Q: What does ML-r2SCAN give for a film of ScGa on ZnO(000-1)?
A: The specific interfacial energy is -5.35 J m-2.

Q: What does ML-r2SCAN give for a film of YGa on CdS(000-1)?
A: The specific interfacial energy is -2.04 J m-2.

Q: What does ML-r2SCAN give for a film of CaAg on SiGe(001)?
A: The specific interfacial energy is -0.31 J m-2.

Q: What does ML-r2SCAN give for a film of ZrPd3 on Si(111), with interfacial F?
A: The specific interfacial energy is -0.31 J m-2.

Task: estimate the ML-r2SCAN result for NbRh3 on BAs(001).
Answer: specific interfacial energy 0.99 J m-2

Task: estimate the ML-r2SCAN result for VN on Ge(111).
Answer: specific interfacial energy 0.93 J m-2

Task: estimate the ML-r2SCAN result for a film of Y2Au on CdS(0001).
Answer: specific interfacial energy -2.68 J m-2

Q: What does ML-r2SCAN give for HfPt3 on O-terminated diamond(001)?
A: The specific interfacial energy is -1.58 J m-2.

Task: estimate the ML-r2SCAN result for a film of LaSe on Si(111).
Answer: specific interfacial energy 0.74 J m-2

Task: estimate the ML-r2SCAN result for a film of YNi5 on Ge(001).
Answer: specific interfacial energy -0.20 J m-2

Q: What does ML-r2SCAN give for a film of CaBi2 on CdTe(110)?
A: The specific interfacial energy is -0.66 J m-2.

Q: What does ML-r2SCAN give for a film of YNi3 on 3C-SiC(001)?
A: The specific interfacial energy is 1.27 J m-2.

Task: estimate the ML-r2SCAN result for a film of Nb3Au on O-terminated diamond(001).
Answer: specific interfacial energy -4.01 J m-2

Task: estimate the ML-r2SCAN result for a film of VSb2 on O-terminated diamond(001).
Answer: specific interfacial energy -2.17 J m-2

Task: estimate the ML-r2SCAN result for a film of Nb3Sn on InAlAs2(001).
Answer: specific interfacial energy 0.50 J m-2

Q: What does ML-r2SCAN give for a film of V2C on ZnO(10-10)?
A: The specific interfacial energy is 0.50 J m-2.